According to ML-r2SCAN, Li2CaBe4P4 [No. 4] has an electronic dielectric permittivity εel (r2SCAN meta-GGA) of 8.0. According to ML-r²SCAN+U and HSE06, CoMo8W8O20 [P1] has an ε_inf of 8.9. According to ML-r2SCAN, Pt2MgGeSe4 [No. 5] has an electronic dielectric permittivity εel (r2SCAN meta-GGA) of 18.4. According to ML-r2SCAN, SrV4S8 [No. 160] has an electronic dielectric permittivity εel (r2SCAN meta-GGA) of 10.6. At the ML-HSE06 level, SrYCuTe3 [Cmcm] shows an ε_inf of 7.73. At the ML-r2SCAN level, Mg3Al2Cu6Se9 [No. 26] shows an ε_inf of 6.80. At the ML-HSE06 level, Cs2AmO2F4 [No. 12] shows an ε_inf of 2.45. According to ML-HSE06, AgMgGaF6 [No. 15] has an ε_inf of 2.09. At the ML-HSE06 level, TiB2Sb4O13 [No. 139] shows an ε_inf of 4.51. At the ML-HSE06 level, Ba2In(OH)7 [C2/c] shows an ε_inf of 2.80. At the ML-r2SCAN level, Si2O3Se [C2] shows an electronic dielectric permittivity εel (r2SCAN meta-GGA) of 2.93. At the ML-HSE06, on the structure from r²SCAN+rVV10 level, CsAuCl4 (cesium tetrachloroaurate(III)) [No. 15] shows a HSE06 electronic dielectric constant of 3.09. According to ML-r2SCAN, AgBe2AlSe4 [No. 82] has an electronic dielectric permittivity εel (r2SCAN meta-GGA) of 6.10. According to ML-r2SCAN, Bi3TaO7 [No. 2] has an ε_inf of 5.75. According to ML-r2SCAN, LiGeBS4 [I-4] has an electronic dielectric permittivity εel (r2SCAN meta-GGA) of 5.17. According to ML-r2SCAN, Ba2Sr2TiN4 [No. 121] has an ε_inf of 6.40.